Estimates for ideal, clean interfaces

[ML-estimated r2SCAN+rVV10] Fd-3m ScNi2(111) on P63/mmc Co(0001): interfacial work of separation = 4.39 J/m^2
[ML-estimated r2SCAN+rVV10] YRh2 (111) (Fd-3m) on MoSi2 (110) (I4/mmm): interfacial work of separation = 3.46 J/m^2
[ML-estimated r2SCAN+rVV10] Fm-3m Ac(100) on Pm-3m Na3OCl(100) (remark: this method failed a lab check: work of separation): interfacial work of separation = 1.22 J/m^2
[ML-estimated r2SCAN+rVV10] WN (10-10) (P-6m2) on BAs (111)B (F-43m) (remark: this method failed a lab check: work of separation): interfacial work of separation = 1.06 J/m^2
[ML-estimated r2SCAN+rVV10] P21/m ZrTe3(001) on P63/mcm Zr5Al3C(10-11): interfacial work of separation = 1.86 J/m^2
[ML-estimated r2SCAN+rVV10] PdCu3 (110) (Pm-3m) on Sn (110) (I4_1/amd): interfacial work of separation = 2.67 J/m^2
[ML-estimated r2SCAN+rVV10] PtAl (110) (P2_13) on SiO2 (01-11) (P3_221) (remark: this method failed a lab check: work of separation): interfacial work of separation = 1.95 J/m^2
[ML-estimated r2SCAN+rVV10] NdSe (100) (Fm-3m) on V3B4 (112) (Immm): interfacial work of separation = 2.07 J/m^2
[ML-estimated r2SCAN+rVV10] TiGa3 (101) (I4/mmm) on ScNbO4 (010) (P2/c) (remark: this method failed a lab check: work of separation): interfacial work of separation = 1.03 J/m^2
[ML-estimated r2SCAN+rVV10] ZrH2 (101) (I4/mmm) on Pt2Si (100) (I4/mmm): interfacial work of separation = 2.53 J/m^2
[ML-estimated r2SCAN+rVV10] ScPt3 (110) (Pm-3m) on Sr2NBr (10-14) (R-3m) (remark: this method failed a lab check: work of separation): interfacial work of separation = 2.03 J/m^2
[ML-estimated r2SCAN+rVV10] LaS (100) (Fm-3m) on TbHg (100) (Pm-3m): interfacial work of separation = 1.58 J/m^2
[ML-estimated r2SCAN+rVV10] Ba2ZrO4 (001) (I4/mmm) on PrOBr (001) (P4/nmm): interfacial work of separation = 0.31 J/m^2
[ML-estimated r2SCAN+rVV10] CuAl2 (101) (I4/mcm) on Ti2AlN (0001) (P6_3/mmc): interfacial work of separation = 3.93 J/m^2
[ML-estimated r2SCAN+rVV10] Nb3B4 (001) (Immm) on Ru (10-10) (P6_3/mmc): interfacial work of separation = 5.32 J/m^2
[ML-estimated r2SCAN+rVV10] HfO2 (010) (Pbca) on ScNbO4 (010) (P2/c): interfacial work of separation = 2.96 J/m^2
[ML-estimated r2SCAN+rVV10] R3m NiS(02-21) on P63/mmc Zn(0001): interfacial work of separation = 1.21 J/m^2
[ML-estimated r2SCAN+rVV10] Co2MnGa (110) (Fm-3m) on CoPt (100) (P4/mmm): interfacial work of separation = 4.36 J/m^2
[ML-estimated r2SCAN+rVV10] Sn (110) (I4_1/amd) on ScPd3 (100) (Pm-3m): interfacial work of separation = 2.92 J/m^2
[ML-estimated r2SCAN+rVV10] PdAs2 (110) (Pa-3) on ZrCoBi (110) (F-43m) (remark: this method failed a lab check: work of separation): interfacial work of separation = 2.41 J/m^2
[ML-estimated r2SCAN+rVV10] Pt3Te4 (0001) (R-3m) on Nb3Au (100) (Pm-3n): interfacial work of separation = 2.23 J/m^2
[ML-estimated r2SCAN+rVV10] TaN (11-20) (P-6m2) on ScAlN2 (100) (Pmc2_1) [wurtzite (11-20)] (remark: this method failed a lab check: work of separation): interfacial work of separation = 2.73 J/m^2
[ML-estimated r2SCAN+rVV10] TiB2 (10-11) (P6/mmm) on ZnTe (111)B (F-43m) (remark: this method failed a lab check: work of separation): interfacial work of separation = 0.99 J/m^2
[ML-estimated r2SCAN+rVV10] Fd-3m MgCu2(100) on R-3c Ga2O3(10-11) (remark: this method failed a lab check: work of separation): interfacial work of separation = 2.67 J/m^2